Formula & Theory & Remark & Estimated E$_{Tauc}$ [eV] \\
\hline
melt-quenched amorphous Sn$_{26.5}$Ga$_{3.4}$W$_{2.3}$Mg$_{1.3}$O$_{66.4}$ & ML-r2SCAN with HSE06's shift & a learned potential made the glass; this method failed a lab check & 2.76 \\
amorphous Y46Te51Se3 & ML-r2SCAN with HSE06's shift & a learned potential made the glass; this method failed a lab check & 2.02 \\